1. cubic Ca<sub>3</sub>Mg<sub>3</sub>RuO<sub>8</sub> (space group #202), interstitial P: an ML model of the study of a defect (r2SCAN, against HSE06's band edges) (remark: further charges may be stable) E<sub>form</sub> (mid-gap Fermi level, growth conditions favoring the defect) 5.84 eV
2. Ag3AsSe3 (space group Pnma), Mg on Ag's site, in the growth that favours it most: ML-r2SCAN with HSE06 band edges (remark: further charges may be stable) defect formation energy E^f for a mid-gap Fermi level 0.99 eV
3. MgZn3Se4 (space group I-42m), Li on Zn's site, in the growth that favours it most: ML-r2SCAN with HSE06 band edges (remark: further charges may be stable) defect formation energy E^f for a mid-gap Fermi level 0.04 eV
4. triclinic ordered Hf<sub>0.875</sub>Ti<sub>0.125</sub>O<sub>2</sub> (space group #1), Cr dopant on a Ti site, under the most favorable growth conditions for the defect: ML-r2SCAN with HSE06 band edges (remark: further charges may be stable) defect formation energy E^f for a mid-gap Fermi level 0.31 eV
5. monoclinic Hf<sub>2</sub>TeS<sub>6</sub> (space group #12), O dopant on a S site, under the most favorable growth conditions for the defect: ML-r2SCAN+rVV10 with HSE06 band edges (remark: further charges may be stable) defect formation energy E^f for a mid-gap Fermi level 0.54 eV
6. AlSb (space group P63mc), Sn on Al's site, in the growth that favours it most: ML-r2SCAN+rVV10 with HSE06 band edges (remark: further charges may be stable) defect formation energy E^f for a mid-gap Fermi level 0.69 eV
7. triclinic Ca<sub>2</sub>B<sub>2</sub>O<sub>5</sub> (space group #2), Ca-on-B antisite, under the most favorable growth conditions for the defect: ML-r2SCAN with HSE06 band edges (remark: further charges may be stable) defect formation energy E^f for a mid-gap Fermi level 1.90 eV
8. orthorhombic ordered Sn<sub>0.75</sub>Ge<sub>0.25</sub>O<sub>2</sub> (space group #71), interstitial Li: an ML model of the study of a defect (r2SCAN, against HSE06's band edges) (remark: further charges may be stable) E<sub>form</sub> (mid-gap Fermi level, growth conditions favoring the defect) -0.60 eV
9. tetragonal HfO<sub>2</sub>, In dopant on a Hf site, under the most favorable growth conditions for the defect: ML-r2SCAN with HSE06 band edges (remark: further charges may be stable) defect formation energy E^f for a mid-gap Fermi level -0.10 eV
10. tetragonal CuAlSnSe<sub>4</sub> (space group #82), interstitial H, under the most favorable growth conditions for the defect: ML-r2SCAN+rVV10 with HSE06 band edges (remark: further charges may be stable) defect formation energy E^f for a mid-gap Fermi level 1.46 eV
11. cubic ordered Mg<sub>0.25</sub>Cd<sub>0.75</sub>S (space group #215), Li dopant on a Cd site, under the most favorable growth conditions for the defect: ML-r2SCAN+rVV10 with HSE06 band edges (remark: further charges may be stable) defect formation energy E^f for a mid-gap Fermi level 0.43 eV
12. tetragonal ordered Ba<sub>0.25</sub>Sr<sub>0.75</sub>ZrO<sub>3</sub> (space group #123), Zr-on-Sr antisite, under the most favorable growth conditions for the defect: ML-r2SCAN with HSE06 band edges (remark: further charges may be stable) defect formation energy E^f for a mid-gap Fermi level -1.70 eV
13. triclinic Sc<sub>5</sub>Zn<sub>3</sub>BN<sub>8</sub> (space group #1), Sc-on-B antisite, under the most favorable growth conditions for the defect: ML-r2SCAN with HSE06 band edges (remark: further charges may be stable) defect formation energy E^f for a mid-gap Fermi level 0.23 eV
14. tetragonal ordered Cd<sub>0.25</sub>Zn<sub>0.75</sub>Se (space group #115), As dopant on a Se site, under the most favorable growth conditions for the defect: ML-r2SCAN+rVV10 with HSE06 band edges (remark: further charges may be stable) defect formation energy E^f for a mid-gap Fermi level 0.69 eV
15. orthorhombic K<sub>2</sub>AgSb (space group #63), C dopant on a Sb site, under the most favorable growth conditions for the defect: ML-r2SCAN+rVV10 with HSE06 band edges (remark: further charges may be stable) defect formation energy E^f for a mid-gap Fermi level 4.22 eV
16. rhombohedral MgCN<sub>2</sub> (space group #166), S dopant on a N site, under the most favorable growth conditions for the defect: ML-r2SCAN with HSE06 band edges (remark: further charges may be stable) defect formation energy E^f for a mid-gap Fermi level 4.66 eV
17. tetragonal ordered LiInTe<sub>1.5</sub>S<sub>0.5</sub> (space group #113), In vacancy, under the most favorable growth conditions for the defect: ML-r2SCAN+rVV10 with HSE06 band edges (remark: further charges may be stable) defect formation energy E^f for a mid-gap Fermi level 2.14 eV
18. Sc3AgSiS7 (space group P63), Si vacancy, in the growth that favours it most: ML-r2SCAN with HSE06 band edges (remark: further charges may be stable) defect formation energy E^f for a mid-gap Fermi level 2.29 eV
19. cubic TbNiBi (space group #216), Bi vacancy, under the most favorable growth conditions for the defect: ML-r2SCAN with HSE06 band edges (remark: further charges may be stable) defect formation energy E^f for a mid-gap Fermi level 3.56 eV
20. ZrW2O8 (space group P213), Hf on Zr's site: an ML model of the study of a defect (r2SCAN, against HSE06's band edges) (remark: further charges may be stable) E<sub>form</sub> (mid-gap Fermi level, growth conditions favoring the defect) -0.09 eV
21. triclinic MoO<sub>3</sub>·H<sub>2</sub>O (space group #1), Mo vacancy, under the most favorable growth conditions for the defect: ML-r2SCAN with HSE06 band edges (remark: further charges may be stable) defect formation energy E^f for a mid-gap Fermi level 6.33 eV
22. monoclinic GeNb<sub>2</sub>O<sub>6</sub> (space group #15), Fe dopant on a Nb site: an ML model of the study of a defect (r2SCAN, against HSE06's band edges) (remark: further charges may be stable) E<sub>form</sub> (mid-gap Fermi level, growth conditions favoring the defect) 1.09 eV
23. orthorhombic MoO<sub>3</sub> (space group #62), Fe dopant on a Mo site: an ML model of the study of a defect (r2SCAN, against HSE06's band edges) (remark: further charges may be stable) E<sub>form</sub> (mid-gap Fermi level, growth conditions favoring the defect) 3.43 eV
24. orthorhombic AgNbS<sub>3</sub> (space group #62), S vacancy, under the most favorable growth conditions for the defect: ML-r2SCAN with HSE06 band edges (remark: further charges may be stable) defect formation energy E^f for a mid-gap Fermi level 0.89 eV